Estimates only: a machine-learned model predicted what each named method would give, and no value below is a calculation or measurement. Some random noise has been added.

Question: For substitutional Sn placed at the Ir2Si-on-SiGe(110) interface (remark: an idealized interface), what is the bulk-to-interface segregation energy in ML-estimated r2SCAN? Answer: -0.3 eV.
Method: ML-estimated r2SCAN; property: interface segregation energy (lowest-energy interface site minus semiconductor bulk site); structure: Zn occupying one Ge site at the plane of contact between Ni2Si and Ge(110) (remark: an idealized interface); value: -0.7 eV.
What does ML-estimated r2SCAN give for the interface segregation energy (referenced to the dopant inside the semiconductor, negative if the best interface site attracts it) of an interface between Lu3Si5 and Si(111) containing an interstitial S atom (remark: an idealized interface)? -2.77 eV.
In the ML-estimated r2SCAN description of the Nb_i defect where Gd (hcp) meets Si(001) (remark: an idealized interface), the dopant segregation energy (positive if the dopant prefers the semiconductor interior to every interface site) is -2.19 eV.
Using ML-estimated r2SCAN, we find that the segregation energy per atom (most stable interface position minus a position inside the semiconductor) for substitutional In at the CaAl2 (relaxed from COD 1010450)/Si(111) interface (remark: an idealized interface) is about -2.0 eV.
